Estimated by a model fitted to DFT

crystal  case  functional  remark  result
θ-Al2O3  vacancy on the O site beside Sb at an Al site  surrogate HSE06  shallow levels aren't counted  thermodynamic +4/+2 level above the valence band 1.2 eV
monoclinic HfO2  interstitial N and one Mn atom in an interstitial position side by side  estimated HSE06  shallow levels aren't counted  ε(-2/-3) referenced to the valence band edge 4.58 eV